Surrogate-model predictions for possibly hypothetical materials (not first-principles results):

Al3Au2PtMg3 (P-62m) was studied in ML-r²SCAN, where its Young's modulus equals 93 GPa.
Within ML-r2SCAN+rVV10, GaTa2Te4 (C2/m) is found to have a Young's modulus of 63 GPa.